At the ML-DFT-r2SCAN level, Ga2Ir2NiGe2 in P4/mmm shows an ω_p of 5.55 eV.
At the ML-r²SCAN+rVV10 level, La6TeSe2O3 in Pmn21 shows an ω_p of 1.86 eV.
At the ML-DFT-r2SCAN level, Al3TiSc2 in Immm shows an ω_p of 2.63 eV.
At the ML-DFT-r2SCAN level, Co3Rb2S2 in R-3m shows an ω_p of 1.46 eV.
According to ML-DFT-r2SCAN, In2Ag3Y in C2/m has an ω_p of 4.02 eV.
According to ML-DFT-r2SCAN, Sn2Nb3Ti3 in Pmm2 has an ω_p of 2.75 eV.
At the ML-DFT-r2SCAN level, In3N in P6_3/mmc shows an ω_p of 5.49 eV.
According to ML-r²SCAN+rVV10, Pt2TeSe4 in Fd-3m has an ω_p of 2.00 eV.